Output of a DFT surrogate (not simulated directly)

KAgPuS₃ in Cmcm, orthorhombic / ML-r²SCAN / me* 7.5 m₀
Sr₂YCo₂GaO₇ in Cc, monoclinic / ML-r²SCAN+U / me* 0.59 m₀
Fr₂BiRhCl₆ in C2/c, monoclinic / ML-r²SCAN+rVV10 / me* 0.98 m₀
Cs₂RbB₅SO₈ in Fddd, orthorhombic / ML-r²SCAN / me* 0.56 m₀
LiMg6InO8 in P4/mmm / ML-r²SCAN / me* 0.38 m₀
SrInKTe2S in P-1 / ML-r²SCAN+rVV10 / me* 0.48 m₀
GaTiAsO₆ in Pnc2, orthorhombic / ML-r²SCAN+rVV10 / me* 1.54 m₀
Ga2CoRhO6 in P3 / ML-r²SCAN+U / me* 2.69 m₀
BaSrF₄ in I4₁/amd, tetragonal / ML-r²SCAN / me* 0.54 m₀
Na₅Fe₄(AsO₄)₅(SeO₄) in I4̄c2, tetragonal / ML-r²SCAN+rVV10 / me* 8.7 m₀
Rb₃KBe₂F₈ in P3̄m1, trigonal / ML-r²SCAN / me* 0.55 m₀
Ag₃SbTe₃ in C2, monoclinic / ML-r²SCAN, without spin-orbit coupling, over all directions / me* 0.31 m₀
Na₂CuAuO₄ in P2/m, monoclinic / ML-r²SCAN+U / me* 1.36 m₀
BaCaMgAs2 in Cmc21 / ML-r²SCAN+rVV10 / me* 0.39 m₀
BaAlH₅ in C2/c, monoclinic / ML-r²SCAN / me* 0.58 m₀
SnGe₇B₁₆S₃₂ in Cm, monoclinic / ML-r²SCAN / me* 1.27 m₀
Na₂USb₂S₆ in C2/m, monoclinic / ML-r²SCAN+rVV10 / me* 17.9 m₀
Ga₃F₇ in Pna2₁, orthorhombic / ML-r²SCAN+rVV10 / me* 1.29 m₀
RuC3O3F in I-43m / ML-r²SCAN+rVV10 / me* 3.5 m₀
NaInS in Cmcm, orthorhombic / ML-r²SCAN+rVV10 / me* 0.231 m₀
Li₃BaSb₂ in C2/m, monoclinic / ML-r²SCAN+rVV10 / me* 0.50 m₀
SmSc(PO₄)₂ in P3m1, trigonal / ML-r²SCAN / me* 3.9 m₀
C₁₈H₂₂Cl₄N₁₀S₃Re₂ in C2/m, monoclinic / ML-r²SCAN+rVV10 / me* 13.3 m₀
RbBiPt₂Br₈ in P1̄, triclinic / ML-r²SCAN+U+rVV10 / me* 1.37 m₀